# Approximate values from a learned model for real and hypothetical materials

Ca3Ni7B4 (space group C2/m, no. 12)
functional: ML-DFT (r2SCAN)
maximum plasma frequency: 3.22 eV

RhB4 (space group P63/mmc, no. 194)
functional: ML-DFT (r2SCAN)
maximum plasma frequency: 5.52 eV